ML-HSE gives Ce₂H₂TeS in P3̄m1 an estimated band gap of 2.02 eV.
ML-HSE gives BiZnAlAs2O in R3m an estimated band gap of 0.21 eV.
ML-HSE predicts that Sr2CeCrO6 in P4/mmm has an estimated band gap of 2.07 eV.
ML-HSE gives Ca2BaAgO6 in P4/mmm an estimated band gap of 0.00 eV.
ML-HSE predicts that LiZn₃AlSe₅ in I4̄ has an estimated band gap of 2.93 eV.
ML-HSE gives Ho₂O₂Se in I4/mmm (remark: 4f levels left out) an estimated band gap of 3.00 eV.
ML-evGW0 gives ordered Ba₀.₅Ca₀.₅O in P3₁21 an estimated band gap of 5.33 eV.
ML-HSE predicts that CaAuSbSe3 in P21/m has an estimated band gap of 0.61 eV.
ML-DD-r2SCANH with spin-orbit coupling predicts that Ca₅Se₇ in P2₁/m has an estimated band gap of 1.78 eV.
ML-HSE gives Na₂USb₂S₆ in C2/m an estimated band gap of 2.21 eV.
ML-HSE gives LiTiO₃ in Pnma an estimated band gap of 2.30 eV.
ML-HSE predicts that Y₂Mg₄C₃Se in P3̄m1 has an estimated band gap of 0.68 eV.
ML-HSE predicts that La3AuIn3Si2 in P-62m has an estimated band gap of 0.00 eV.
ML-HSE predicts that CaZrP₂ in P6̄2m has an estimated band gap of 0.00 eV.
ML-HSE predicts that Ga3TcN4 in Pmn21 has an estimated band gap of 1.00 eV.
ML-HSE predicts that FrCo(SO₄)₂ in P1̄ has an estimated band gap of 2.61 eV.
ML-HSE gives Ba15Tl2In3Co5O30 in Pnma an estimated band gap of 2.48 eV.
ML-HSE predicts that Ni10Te19 in P42/n has an estimated band gap of 0.00 eV.
ML-HSE gives La₆Y₃AlTe₁₇Au₄ in R3 an estimated band gap of 1.52 eV.
ML-HSE gives LaZr₂Sb₃OsPt₂ in P1̄ an estimated band gap of 0.84 eV.
ML-GW (G₀W₀@r2SCAN) gives Sr2SiS4 in P21/m an estimated band gap of 4.99 eV.
ML-HSE gives KZr₂H₁₀C₅O₇ in C2/c an estimated band gap of 5.21 eV.
ML-HSE predicts that K₉U₃Si₄O₂₀F₂ in P2/m has an estimated band gap of 3.57 eV.
ML-HSE predicts that Cu2BeAgTe4 in P-42m has an estimated band gap of 0.00 eV.